Machine-learning estimates for possibly hypothetical materials:

| crystal | space group | case | theory | remark | result |
|---|---|---|---|---|---|
| CuZn(110) on Ta2C(0001) (anti-CdI2 structure) | - | - | ML-r2SCAN+rVV10 | this method failed a lab check | work of separation 4.19 J/m^2 |
| Ga2ZnSe4 | No. 82 | temperature: 300 | ML-r2SCAN | - | average LTC at 300 K excluding isotope scattering, from r2SCAN Boltzmann transport calculations 8.9 W/(m·K) |
| Mn6Al3SbRh10S25 | No. 173 | - | ML-r2SCAN+rVV10 | - | rigidity modulus 43.4 GPa |
| Sc3Dy2S6 | No. 12 | (40-1) slab | ML-RPBE | - | DFT-RPBE adsorption energy E_ads of O -0.71 eV |